A machine-learned model estimated all of the following values to approximate the stated functional; they are not calculations or measurements. Some random noise has been added.

When the NiAl (110)/ZrC (001) (rock salt type) stack with 9.0 Zr atoms per square nanometre between the layers (remark: not checked against measurements) is treated with estimated r²SCAN, the interfacial work of separation is 2.65 J/m².
Estimated r²SCAN predicts the interfacial work of separation for a layer of NiAl (110) on a substrate of TiO2-ended SrTiO3 (001) (cubic perovskite type) with 5.5e14 atoms/cm² of Ti sandwiched between them (remark: not checked against measurements) to be 1.8 J/m².
Here the work of separation after relaxation for a film of Sr (111) on Al-ended V2AlC (0001) (211 MAX type) with 13.1 atoms/nm² of Cr at the interface (remark: not checked against measurements) is given by estimated r²SCAN as 1.9 J/m².
As for Cu (111) on YF3 (010) (β-YF3 type) with 13.6 atoms/nm² of B trapped beneath the film (remark: this method failed a lab check: a work of adhesion's change between two substrates), the relaxed work of separation (cost per unit area of detaching the film, with the impurity on the more favourable face) with estimated r2SCAN+rVV10 comes out at about 0.4 J/m².
For reference, the estimated r2SCAN+rVV10 relaxed adhesion energy (work per area to split the interface, minimized over which surface keeps the impurity) for Mo-ended Mo2B (001) (CuAl2 type) coated with Y (0001), with Cl at an areal density of 5.4 nm^-2 at the boundary (remark: this method has passed no lab check, and failed one on pairs that react) is 1.2 J/m².
